Machine-learning estimates, not calculations

- c-In₂O₃, Niᵢ-Niᵢ: ML-HSE06 (remark: shallow levels aren't counted) transition level above valence band (+3/+2) 1.3 eV
- monoclinic ordered Hf₀.₅Zr₀.₅O₂ (#7), V_Zr-Sr_Hf, ordered alloy: surrogate HSE06 (remark: shallow levels aren't counted) transition level above valence band (-4/-6) 2.51 eV